{"formula": "Ti-terminated 211 MAX-type Ti2AlC(0001)/Au(111) interface", "xc": "ML-r²SCAN+rVV10", "interlayer distance at the interface [Å]": 2.24}
{"formula": "IrMoTa2Ca7Ba", "sg": "P-1, triclinic", "xc": "ML-r2SCAN meta-GGA", "interband ε2 averaged over 800–2500 nm": 29.4}
{"formula": "AgCuYRbBr7", "sg": "I4/mmm, tetragonal", "xc": "ML-r²SCAN+rVV10", "ab-plane hole mass [m0]": 1.26}
{"formula": "Sn4Au3PtBa2", "sg": "P-4m2, tetragonal", "xc": "ML-r2SCAN meta-GGA", "interband ε2 averaged over 800–2500 nm": 27.7}